# Properties predicted by machine learning for real and hypothetical materials

ML-DFT (r2SCAN) gives Sb6C2Se3P [C2/m] an ε″ (interband, 0.75 eV) of 19.2.
ML-r2SCAN+rVV10 gives As5 La6 Se1 [Pmmn] a V/N of 29.1 Å³ per atom.